formula & functional & conduction offset (film less substrate) [eV] \\
\hline
Pmc21 ScAlN2(110) [wurtzite (10-10)] on I-43d Sc4C3(100) & ML-r²SCAN+rVV10 with HSE06 band edges & 0.7 \\